# Neural-network predictions for real and hypothetical materials (not simulated directly)

hexagonal Li6Re2SnN6 in #194, at T = 300 K; ML-r²SCAN; phonon thermal conductivity parallel to c: 6.5 W m⁻¹ K⁻¹
orthorhombic LiAlSiTe5S7 in #71, at T = 300 K; ML-r2SCAN+rVV10; phonon thermal conductivity parallel to c: 0.87 W m⁻¹ K⁻¹
monoclinic NaYMgWO6 in #4, at T = 300 K; ML-r²SCAN; phonon thermal conductivity parallel to c: 4.3 W m⁻¹ K⁻¹
triclinic Ge2SeS in #2, at T = 300 K; ML-r2SCAN+rVV10; phonon thermal conductivity parallel to c: 2.13 W m⁻¹ K⁻¹
Na3Fe2Co2AgO8 in C2/c, at 300 K; ML-r2SCAN+U; phonon thermal conductivity parallel to c: 7.0 W m⁻¹ K⁻¹
trigonal AlGa3N4 in #156, at T = 300 K; ML-r²SCAN; phonon thermal conductivity parallel to c: 113 W m⁻¹ K⁻¹
orthorhombic La2WO6 in #19, at T = 300 K; ML-r²SCAN; phonon thermal conductivity parallel to c: 1.75 W m⁻¹ K⁻¹
Sr2Pb3O8 in C2/m, at 300 K; ML-r2SCAN+U; phonon thermal conductivity parallel to c: 6.9 W m⁻¹ K⁻¹
rhombohedral diholmium trisulfide (Ho2S3) in #167, at T = 300 K; ML-r²SCAN; phonon thermal conductivity parallel to c: 6.1 W m⁻¹ K⁻¹
tetragonal PtIn2O4 in #141, at T = 300 K; ML-r2SCAN+U; phonon thermal conductivity parallel to c: 8.8 W m⁻¹ K⁻¹
tetragonal Cu2SnSiS4 in #121, at T = 300 K; ML-r²SCAN; phonon thermal conductivity parallel to c: 1.38 W m⁻¹ K⁻¹
RbSnBi in I-42d, at 300 K; ML-r2SCAN+rVV10; phonon thermal conductivity parallel to c: 0.39 W m⁻¹ K⁻¹